Estimates for ideal, clean interfaces

1. tetragonal Hf2Si(101) covered by hexagonal NbB2(10-11): estimated r²SCAN+rVV10 work of separation 3.1 J/m²
2. P63/mmc PtSb(10-10) on I41/amd WB(001): estimated r²SCAN+rVV10 work of separation 1.74 J/m²
3. P63/mmc MnBi(10-10) on I-43d Y2C3(110): estimated r²SCAN+rVV10 work of separation 1.68 J/m²
4. hexagonal LaSeF(10-12) covered by cubic HoTe(100): estimated r²SCAN+rVV10 (remark: this method failed a lab check: work of separation) work of separation 1.01 J/m²
5. orthorhombic Fe3Al2Si4(001) covered by tetragonal YB4(100): estimated r²SCAN+rVV10 work of separation 2.95 J/m²
6. Im-3m W(110) on Fm-3m HfO2(110): estimated r²SCAN+rVV10 (remark: this method failed a lab check: work of separation) work of separation 2.03 J/m²
7. Ce(111) coating on B-terminated CuAl2-type W2B(001): estimated r²SCAN+rVV10 (remark: this method has passed no lab check, and failed one on pairs that react) work of separation 3.52 J/m²
8. cubic NiSi2(110) covered by tetragonal IrO2(110): estimated r²SCAN+rVV10 work of separation 2.79 J/m²
9. cubic Th(100) covered by cubic Nb3Te(100): estimated r²SCAN+rVV10 work of separation 3.05 J/m²
10. Fm-3m ZrN(100) on Fd-3m Ca2Ta2O7(100): estimated r²SCAN+rVV10 (remark: this method failed a lab check: work of separation) work of separation 1.03 J/m²
11. hexagonal Ti2GaN(10-11) covered by cubic Ag(100): estimated r²SCAN+rVV10 work of separation 2.05 J/m²
12. cubic InP(110) covered by rhombohedral B6As(0001): estimated r²SCAN+rVV10 work of separation 2.03 J/m²
13. TiO2(100) (P4_2/mnm) covered by cubic Ar(111): estimated r²SCAN+rVV10 work of separation 0.15 J/m²
14. Mo(110) on HfO2(001) (baddeleyite structure): estimated r²SCAN+rVV10 (remark: this method failed a lab check: a work of adhesion's change between two substrates) work of separation 2.14 J/m²
15. Cu3Au(111) coating on CuAl2-type Ta2Si(112): estimated r²SCAN+rVV10 (remark: this method has passed no lab check, and failed one on pairs that react) work of separation 3.24 J/m²
16. Bi(0001) coating on TiSi2(001) (C54 type): estimated r²SCAN+rVV10 (remark: this method has passed no lab check, and failed one on pairs that react) work of separation 1.01 J/m²
17. orthorhombic PtGe(001) covered by cubic LuMg(100): estimated r²SCAN+rVV10 work of separation 3.45 J/m²
18. orthorhombic Co2Si(100) covered by rhombohedral Bi(01-12): estimated r²SCAN+rVV10 work of separation 2.56 J/m²
19. cubic MgO(100) covered by tetragonal GeO2(110): estimated r²SCAN+rVV10 work of separation 0.89 J/m²
20. cubic TbHg(100) covered by cubic NdPt2(100): estimated r²SCAN+rVV10 work of separation 3.75 J/m²
21. hexagonal Hf(0001) covered by orthorhombic Ni2Si(001): estimated r²SCAN+rVV10 work of separation 4.86 J/m²
22. tetragonal AlInAs2(100) [zincblende (110)] covered by rhombohedral Ba2PCl(10-14): estimated r²SCAN+rVV10 work of separation 0.79 J/m²
23. cubic Rb3AuO(110) covered by cubic RbF(100): estimated r²SCAN+rVV10 work of separation 0.19 J/m²
24. P6/mmm NbB2(10-11) on Pnnm FeSe2(001): estimated r²SCAN+rVV10 (remark: this method failed a lab check: work of separation) work of separation 1.68 J/m²
25. tetragonal CsAuCl3(112) covered by rhombohedral GeSb2Te4(0001): estimated r²SCAN+rVV10 work of separation 0.19 J/m²
26. hexagonal CdBr2(0001) covered by cubic V3Sn(100): estimated r²SCAN+rVV10 (remark: this method failed a lab check: work of separation) work of separation 0.62 J/m²
27. tetragonal Pt3Ge(112) covered by cubic PtSn2(110): estimated r²SCAN+rVV10 work of separation 2.43 J/m²
28. Fe(110) coating on CrB-type YSi(010): estimated r²SCAN+rVV10 (remark: this method has passed no lab check, and failed one on pairs that react) work of separation 2.67 J/m²
29. monoclinic MoO2(010) covered by tetragonal IrO2(110): estimated r²SCAN+rVV10 work of separation 2.1 J/m²
30. cubic ScRh3(110) covered by cubic SrTl(111): estimated r²SCAN+rVV10 work of separation 2.69 J/m²
31. monoclinic Pd7Se2(10-1) covered by hexagonal Ru(0001): estimated r²SCAN+rVV10 work of separation 3.5 J/m²
32. cubic Co2FeAl(110) covered by cubic HfRu(110): estimated r²SCAN+rVV10 work of separation 4.5 J/m²